Machine-learning estimates, not calculations

Calculations on Mn on interstitial sites [+2] in silicon with estimated r2SCAN yield an energy barrier for diffusion (excluding formation) of 0.84 eV.

Calculations on interstitially diffusing W in charge state 0 in hafnon, HfSiO4 with estimated r2SCAN yield a migration energy of 1.17 eV.

With surrogate HSE06, we obtain for Hf on the Zn sublattice immediately neighbouring one P atom in place of a host In atom in InGaZnO4 (P2/m) (an ordered alloy) (remark: shallow levels aren't counted) a +4/+2 level, VBM-referenced of 2.25 eV.

With ML-HSE06, we obtain for N on O's site next to S on N's site in sinoite (Si2N2O) a charge-conserving binding energy for N_O(-1) + S_N(+1) → N_O–S_N(0) of 0.83 eV.

With ML-estimated HSE06, we obtain for substitutional Re on the Si site directly beside As substituting for O in α-quartz SiO2 a binding energy, neutral complex from neutral partners of 3.28 eV.

With ML-HSE06, we obtain for a S_O substitution paired with S at an O site in rutile SnO2 a binding energy, neutral complex from neutral partners of 0.29 eV.

With ML-estimated HSE06, we obtain for a pair made of Cu in an interstitial position and vanadium in an interstitial position in zinc blende CSi (remark: shallow levels aren't counted) a transition level above valence band (+2/+1) of 1.33 eV.

Calculations on the Ag_Ga-Be_Ga complex in β-Ga2O3 with surrogate HSE06 (remark: shallow levels aren't counted) yield a (+1/0) level measured from the valence band maximum of 0.77 eV.

With estimated HSE06, we obtain for the Ge_Al-Be_i pair in alpha-Al2O3 (R-3c) a binding energy (positive if they attract) (Fermi level at the valence band's top) of -0.89 eV.

With estimated hybrid DFT (HSE06), we obtain for a complex of C incorporated on the O sublattice and a vanadium interstitial in α-quartz germania (P3₁21, No. 152) (remark: shallow levels aren't counted) a (4+/5+) thermodynamic transition level above the valence band edge of 0.16 eV.

Calculations on a complex of Ag replacing a Ge atom and an extra, interstitial Co atom in germanium with ML-estimated HSE06 yield a charge-neutral pair binding energy of 1.36 eV.

Calculations on the Hf_B-Li_B complex in h-BN (P63/mmc) with estimated HSE06 yield a charge-conserving binding energy for Hf_B(0) + Li_B(-2) → Hf_B–Li_B(-2) of 1.14 eV.